Predictions of a model fitted to DFT for real and hypothetical materials.

We ran ML-r2SCAN meta-GGA on the (11-1) surface of Ga25TlSbAs25 (space group P1) and found that its ionization potential is 5.1 eV.
We ran ML-r2SCAN+rVV10 on non-crystalline aluminum germanium oxide (Ge/(Al+Ge) = 0.17) (remark: a learned potential made the glass) and found that its Young's modulus is 150 GPa.